Estimates, from a fitted model

# ML-estimated elastic constant C44 [GPa]; ML-estimated highest optical phonon frequency [wavenumbers]; ML-estimated atomic volume [Å³/atom]; ML-estimated melting temperature [K]; ML-estimated room-temperature thermal conductivity [W/(m K)]
Pt-Mn compound Pt₀.₉₃Mn₀.₀₇ 88 207 15.07 1800 39
NVO₃ 13.6 1511 13.60 570 2.3
Ho-Al-Fe compound HoAl₈.₂Fe₃.₈ 66 407 14.87 1600 16
NaLi0.2Tl0.8SO4 (space group P63) 17.6 1178 14.67 850 0.9
Au-Pd compound Au₀.₀₉Pd₀.₉₁ 79 210 14.95 1700 64
B₂GdNNi₂ 79 910 10.88 1900 22
iron dinitride (FeN₂) 108 953 8.07 1300 47
C0.2475N0.7425Zr 155 557 12.27 3400 62